compound & theory & valence band offset E_v(film) − E_v(substrate) [eV] \\
\hline
R-3m RbLaS2(10-14) on a P63mc PbI2(0001) substrate & ML-r²SCAN+rVV10 with HSE06 band edges & 1.26 \\
P4/nmm SrHBr(001) on a Fm-3m CeO2(111) substrate & ML-r²SCAN+rVV10 with HSE06 band edges & 0.36 \\
Fm-3m PbSe(100) on Pnnm OsSb2(010) & ML-r²SCAN+rVV10 with HSE06 band edges & 0.51 \\
P42/mnm MnF2(100) on R-3c LaAlO3(0001) & ML-r²SCAN+rVV10 with HSE06 band edges & 0.65 \\
Cmm2 V2MoO8(010) on a Fm-3m HfO2(111) substrate & ML-r²SCAN+rVV10 with HSE06 band edges & 0.07 \\
P21/m HfSe3(10-1) on a Pm-3m ScF3(100) substrate & ML-r²SCAN+rVV10 with HSE06 band edges & 6.47 \\
I41/amd SrCu2O2(100) on a Cmcm MgTi2O5(001) substrate & ML-r²SCAN+rVV10 with HSE06 band edges & 1.96 \\
Fm-3m BaSe(100) on a Fm-3m NaCl(100) substrate & ML-r²SCAN+rVV10 with HSE06 band edges & 2.81 \\
F-43m CdSe(110) on an I4/mmm Ca4P2O(110) substrate & ML-r²SCAN+rVV10 with HSE06 band edges & -0.99 \\
I41/amd NbBO4(110) on a Fm-3m KBr(110) substrate & ML-r²SCAN+rVV10 with HSE06 band edges & -1.42 \\
P63mc InN(0001)A on a P4/nmm CaHCl(001) substrate & ML-r²SCAN+rVV10 with HSE06 band edges & 0.82 \\
Pnma Sb2S3(101) on a P63/mmc MoSe2(0001) substrate, lattice match 2 & ML-r²SCAN+rVV10 with HSE06 band edges & -0.77 \\
P63/mmc MoS2(0001) on a Fm-3m KBr(110) substrate, lattice match 2 & ML-r²SCAN+rVV10 with HSE06 band edges & 1.04 \\
R-3m La2GeI2(0001) on a Fm-3m Xe(111) substrate & ML-r²SCAN+rVV10 with HSE06 band edges & 2.95 \\
P63mc BeO(10-10) on a P63/mmc AgAlO2(10-10) substrate & ML-r²SCAN+rVV10 with HSE06 band edges & -1.66 \\
R-3m BaNiF6(11-20) on an I4/mcm TlInTe2(110) substrate & ML-r²SCAN+rVV10 with HSE06 band edges & -3.72 \\
I-42d CuGaSe2(110) on a Pm-3m CaGeS3(110) substrate & ML-r²SCAN+rVV10 with HSE06 band edges & 0.49 \\
P4/nmm Bi2OS2(001) on a Fd-3m Zn(100) substrate & ML-r²SCAN+rVV10 with HSE06 band edges & -0.92 \\
F-43m GaN(110) on Pbam PbZrO3(001) & ML-r²SCAN+rVV10 with HSE06 band edges & 0.59 \\
F-43m ZnSe(111)A on Pnma Ca2Si(001) & ML-r²SCAN+rVV10 with HSE06 band edges & -1.61 \\
I-42d AgInSe2(101) on a F-43m GaAs(110) substrate & ML-r²SCAN+rVV10 with HSE06 band edges & -0.47 \\
F-43m GaAs(111)B on I-4 Cu2ZnSnS4(001), fit 3 & ML-r²SCAN+rVV10 with HSE06 band edges & 0.61 \\
I4/mcm BaTe2(101) on a R-3 CaPtF6(01-12) substrate & ML-r²SCAN+rVV10 with HSE06 band edges & 3.72 \\
Pm-3m KMgF3(100) on P21/m ZrSe3(101) & ML-r²SCAN+rVV10 with HSE06 band edges & -4.03 \\